# Output of a DFT surrogate for real and hypothetical materials (not first-principles results)

When glassy Ga0.93Mg0.07Ox is calculated with ML-r2SCAN+rVV10 (remark: a learned potential made the glass), the formation energy per atom is -2.06 eV atom⁻¹.